Estimated by a model fitted to DFT

At the ML-estimated r2SCAN+rVV10 level, rhombohedral CuAlO2(01-12) covered by orthorhombic LaYO3(001) shows a work of separation of 1.68 J/m². According to ML-estimated r2SCAN+rVV10, Fd-3m NdPt2(111) on I41/amd SrCu2O2(100) (remark: this method failed a lab check: work of separation) has a work of separation of 2.15 J/m². According to ML-estimated r2SCAN+rVV10, anti-Ruddlesden–Popper Ca4Bi2O(001) covered by cubic V3Si(111) (remark: this method failed a lab check: work of separation) has a work of separation of 1.38 J/m². At the ML-estimated r2SCAN+rVV10 level, CoAl(110) on MoC(10−11) (tungsten carbide structure) (remark: this method has passed no lab check, and failed one on pairs that react) shows a work of separation of 3.7 J/m².